Under ambient conditions, Ca3Rh4Sn4 has an ML-estimated Debye temperature of 241 K.